Surrogate-model predictions

- tetragonal TiAl (101) with a cubic Sc3InN (110) overlayer: ML-r2SCAN+rVV10 work of separation 2.06 J/m²
- C15 YNi2 (110) with an α-Pt2Si (101) overlayer: ML-r2SCAN+rVV10 work of separation 3.92 J/m²
- C15 NdPt2 (110) with a rutile RuO2 (100) overlayer: ML-r2SCAN+rVV10 work of separation 3.43 J/m²
- monoclinic Ir4Si5 (10-1) with a hexagonal MgB2 (10-10) overlayer: ML-r2SCAN+rVV10 work of separation 3.28 J/m²